Approximate values: calculated results with some random noise added.

System: the cubic LaP(100)/cubic CsBr(100) interface; functional: approximate r2SCAN+rVV10; work of separation: about 0.8 J/m².
Using approximate PBE0, we find that the binding energy (positive if they attract) (N_O(0) + Sr_Hf(-2) → N_O–Sr_Hf(-2)) for Sr incorporated on the Hf sublattice next to N incorporated on the O sublattice in ferroelectric orthorhombic hafnium oxide is -0.09 eV.
If you need the segregation energy (from the interior of Ge) for an interfacial In_Ge or In_Si defect in the Ge/Si(001) heterostructure (1.69×10¹⁴ cm⁻²), approximate r2SCAN gives about 0.06 eV.
In the approximate r2SCAN description of P incorporated on the C sublattice next to Mg incorporated on the Si sublattice in 4H-silicon carbide, the transition level above valence band (+2/+1) is about -0.25 eV.
Within the approximate HSE06 approximation, the transition level below conduction band (+2/+1) for an O monovacancy in HZO (#7, chemically ordered alloy) takes the value 2.04 eV.
Entry for V_As-mediated Te_As diffusion in zinc blende gallium arsenide (#216, q = +2) (remark: The guest and the vacancy have formal charges of one sign, so they may repel, and be kept together only by the definition; The lowest form's or the saddle's largest moves, in the smaller cell and then in HSE06, add up to over 0.8 Å, so HSE06's value is less sure): approximate HSE06 migration barrier (in all three dimensions) = about 3.0 eV.
The approximate r2SCAN value of the segregation energy (from the interior of Ge) for Be in place of Ge at the interface of GaAs on Ge(001) (0.78×10¹⁴ per cm²) is -0.67 eV.
Property: electron barrier from the first layer into the second; system: the junction between HgCdS (Hg content 18.75%) and HgCdS (Hg content 37.5%), pseudomorphic on InP(001); approximate HSE06 + spin-orbit coupling value: -0.27 eV.
The approximate r2SCAN+rVV10 with HSE06 band edges number for the conduction offset (film less substrate) of cubic YNiSb(100) on hexagonal BeO(11-20) is about -3.8 eV.
For an O interstitial next to Hf incorporated on the Al sublattice in alpha-alumina (remark: the host may rearrange around Hf_Al–O_i(-2)), the transition level above valence band (-1/-2) at the approximate r2SCAN level of theory is 6.88 eV.
What does approximate HSE06 give for the binding energy (positive if they attract) (between neutral defects) of an Y monovacancy next to Al incorporated on the Y sublattice in cubic yttrium oxide (#206) (remark: the host may rearrange around Al_Y–v_Y(0))? 0.9 eV.
Entry for O incorporated on the F sublattice next to O incorporated on the F sublattice in fluorite calcium fluoride: approximate HSE06 binding energy (positive if they attract) (between neutral defects) = 1.4 eV.
In the case of N incorporated on the O sublattice next to Al incorporated on the Ge sublattice in alpha-quartz germanium dioxide (#152), the transition level above valence band (+1/0) from approximate PBE0 is 2.82 eV.
